# Estimates from a network trained on simulations for materials that may not exist (not calculations)

Task: estimate the ML-DFT-r2SCAN result for Ba₂CaO₂Cl₂ [I4/mmm].
Answer: me* (∥ ab) 0.49 m_e

Q: What does ML-DFT-r2SCAN give for KPrMo₂O₈ [I4̄]?
A: The me* (∥ ab) is 1.75 m_e.

Task: estimate the ML-DFT-r2SCAN result for barium orthoborate [R3̄c].
Answer: me* (∥ ab) 0.64 m_e

Task: estimate the ML-DFT-r2SCAN result for La₂EuSe₄ [I4̄2d].
Answer: me* (∥ ab) 0.78 m_e

Task: estimate the ML-DFT-r2SCAN result for Li₉Cd₃(PO₄)₄F₃ [P6₃].
Answer: me* (∥ ab) 0.65 m_e

Task: estimate the ML-r²SCAN+U+rVV10 result for LiMgMoCl₆ [P312].
Answer: me* (∥ ab) 5.8 m_e

Task: estimate the ML-r²SCAN+rVV10 result for TeOF₄ [I4].
Answer: me* (∥ ab) 0.87 m_e

Q: What does ML-r²SCAN+rVV10 give for Li₂CdSiSe₄ [I4̄2m]?
A: The me* (∥ ab) is 0.240 m_e.

Q: What does ML-DFT-r2SCAN give for silver hexafluorotitanate [P6̄2m]?
A: The me* (∥ ab) is 8.9 m_e.

Task: estimate the ML-DFT-r2SCAN result for Fe₃Sc₂SO₉ [P3̄m1].
Answer: me* (∥ ab) 3.0 m_e

Task: estimate the ML-DFT-r2SCAN result for In₆CrO₁₂ [R3̄].
Answer: me* (∥ ab) 5.7 m_e

Q: What does ML-DFT-r2SCAN give for BaYIO6 [P312]?
A: The me* (∥ ab) is 0.66 m_e.

Q: What does ML-DFT-r2SCAN give for tin(IV) sulfate [R3]?
A: The me* (∥ ab) is 0.65 m_e.

Task: estimate the ML-DFT-r2SCAN result for TlAl₃(BiO₃)₄ [R32].
Answer: me* (∥ ab) 1.60 m_e

Q: What does ML-DFT-r2SCAN give for Nb₂Mn₂GaBi [I4̄2d]?
A: The me* (∥ ab) is 0.53 m_e.

Q: What does ML-DFT-r2SCAN give for LN [P4/mbm]?
A: The me* (∥ ab) is 0.71 m_e.

Task: estimate the ML-r²SCAN+rVV10 result for NaYIn₂Cl₆ [R3].
Answer: me* (∥ ab) 1.52 m_e

Task: estimate the ML-r²SCAN+U+rVV10 result for SnCrBr3 [R-3].
Answer: me* (∥ ab) 1.85 m_e

Task: estimate the ML-r²SCAN+U+rVV10 result for CsRh(NiH₃)₆(ClO₄)₂Cl₂ [R3̄].
Answer: me* (∥ ab) 10.7 m_e

Q: What does ML-DFT-r2SCAN give for monosodium phosphoramidate [P6₃]?
A: The me* (∥ ab) is 0.49 m_e.

Task: estimate the ML-r²SCAN+U result for MgMnZr₂O₆ [R3].
Answer: me* (∥ ab) 4.5 m_e

Task: estimate the ML-r²SCAN+rVV10 result for Tl₂PtCl₄ [P4/mmm].
Answer: me* (∥ ab) 0.67 m_e

Q: What does ML-r²SCAN+rVV10 give for Cs2IBr [R-3m]?
A: The me* (∥ ab) is 0.40 m_e.

Q: What does ML-r²SCAN+rVV10 give for Hf3SnO8 [P3]?
A: The me* (∥ ab) is 0.71 m_e.

Task: estimate the ML-r²SCAN+rVV10 result for SnIF [P4/nmm].
Answer: me* (∥ ab) 0.272 m_e

Q: What does ML-r²SCAN+rVV10 give for Nd2S3 [R-3c]?
A: The me* (∥ ab) is 1.19 m_e.

Task: estimate the ML-r²SCAN+rVV10 result for W2Se3S [P-3c1].
Answer: me* (∥ ab) 0.35 m_e

Task: estimate the ML-r²SCAN+rVV10 result for Na2LiBiCl6 [R3].
Answer: me* (∥ ab) 1.59 m_e

Q: What does ML-r²SCAN+rVV10 give for SrZnSbCl [R-3m]?
A: The me* (∥ ab) is 0.140 m_e.

Q: What does ML-DFT-r2SCAN give for YAg₂Zn₂V₃O₁₂ [I4₁/acd]?
A: The me* (∥ ab) is 4.5 m_e.

Q: What does ML-DFT-r2SCAN give for Rb3BeH5 [I4/mcm]?
A: The me* (∥ ab) is 1.41 m_e.

Q: What does ML-r²SCAN+U give for SrNi4O8 [R-3m]?
A: The me* (∥ ab) is 2.12 m_e.